Task: estimate the ML-r2SCAN+rVV10 result for Fm-3m La(111) on P213 RhSi(110).
Answer: shortest distance across 2.77 Å

Task: estimate the ML-r2SCAN+rVV10 result for platinum monogermanide (001) (Pnma)/silica(10-10) (P3_221).
Answer: shortest distance across 1.79 Å